Neural-network predictions (not simulated directly)

Formula & Symmetry & Case & Functional & Result \\
\hline
Ta solute in Al at 550 K & - & - & ML-r2SCAN & free energy of segregation to grain boundaries -0.32 eV \\
tetragonal BaFeSi4O10 & P4/nmm & - & ML-HSE06, on the structure from r²SCAN+U & electronic permittivity 2.54 \\
rhombohedral LiBiS2 & R-3m & - & ML-r²SCAN+rVV10 & predicted band gap 1.72 eV \\
Li in Ir at 650 K & - & - & ML-r2SCAN & free energy of segregation to grain boundaries -0.36 eV \\
trigonal Ca10(O2)(PO4)6 & P-3 & - & ML-r2SCAN & mean electron mass 3.0 electron masses \\
orthorhombic Y2GeAs & Cmcm & (011) face & ML-r2SCAN & surface energy 0.94 J/m² \\
monoclinic Y6SnP2S3 & C2/m & - & ML-r²SCAN+rVV10 & plasma frequency 3.73 eV \\
trigonal YZn5Pt6W & P-3m1 & - & ML-r2SCAN & energy of formation -0.61 eV per atom \\
hexagonal YB2H & P6_3mc & - & ML-r²SCAN+rVV10 & bulk modulus 146 GPa \\
Pd2MnNiBi2 & Imm2 & (010) surface & ML-r²SCAN+rVV10 & work function 4.35 eV \\
tetragonal BaFeC & P4/nmm & (001) face & ML-r2SCAN & surface energy 0.27 J/m² \\
monolayer GeSe on Co(10-10) & - & - & ML-r²SCAN+rVV10 & unrelaxed work of separation 3.07 J/m² \\